Values estimated by a neural network for real and hypothetical materials (not calculations)

Pmc21 ScAlN2(100) [wurtzite (11-20)] on C2/c Nb2O5(001), fit 3 / ML-r2SCAN+rVV10 with HSE06 band edges / VBO (ScAlN2 relative to Nb2O5) 1.8 eV
Hf3Zr2Ir5O20 (P21/c) / ML-DFT (r2SCAN) / predicted energy gap 0.0 eV
MnLi2SiTe5S2 (P-1) / ML-r2SCAN+rVV10 / electron effective mass m* 0.7 m0
InAs/In0.5Ga0.5As0.3125Sb0.6875 on InAs(001) / ML-HSE06 + SOC (remark: this method failed a lab check) / CBO (In0.5Ga0.5As0.3125Sb0.6875 relative to InAs) 0.5 eV